Predictions of a model fitted to DFT for materials that may not exist (not simulated directly).

Formula	Functional	Electron injection barrier [eV]
Rh(001)/MgAl2O4(001) (spinel structure) interface	ML-r²SCAN+rVV10 with HSE06 band edges	3.58
Cu3Au(111) on Ti-ended PbTiO3(100) (tetragonal perovskite structure)	ML-r²SCAN+rVV10 with HSE06 band edges	0.89
Cd(0001)/Sr2TiO4(001) (K2NiF4 structure) interface	ML-r²SCAN+rVV10 with HSE06 band edges	0.87
Pb(001)/TiO2(110) (brookite structure) interface	ML-r²SCAN+rVV10 with HSE06 band edges	0.44
Ta(110)/CaCO3(10−14) (calcite structure) interface	ML-r²SCAN+rVV10 with HSE06 band edges	2.81
Os(0001)/CaZrO3(001) (orthorhombic perovskite structure) interface	ML-r²SCAN+rVV10 with HSE06 band edges	2.06
Pd(001)/ZnGa2O4(001) (spinel structure) interface	ML-r²SCAN+rVV10 with HSE06 band edges	1.61
CuZn(110)/Nb2O5(111) (B-type pentoxide structure) interface	ML-r²SCAN+rVV10 with HSE06 band edges	0.49
CuAu(101)/BaO(110) (rock salt structure) interface	ML-r²SCAN+rVV10 with HSE06 band edges	1.22
Tl(0001)/Li2CO3(001) (zabuyelite structure) interface	ML-r²SCAN+rVV10 with HSE06 band edges	3.04
Li(110) on CaMoO4(001) (scheelite structure)	ML-r²SCAN+rVV10 with HSE06 band edges	0.36
Ir(111) on LaAlO3(10−14) (rhombohedral perovskite structure)	ML-r²SCAN+rVV10 with HSE06 band edges	2.15
Ni(111) on KBr(001) (rock salt structure)	ML-r²SCAN+rVV10 with HSE06 band edges	2.15
Rh(001) on Ta2O5(110) (B-type pentoxide structure)	ML-r²SCAN+rVV10 with HSE06 band edges	2.04
Ni(111) on LiGaO2(010) (β-NaFeO2 structure)	ML-r²SCAN+rVV10 with HSE06 band edges	1.68
Cu(111)/AlF3(10−10) (rhombohedral trifluoride structure) interface	ML-r²SCAN+rVV10 with HSE06 band edges	2.50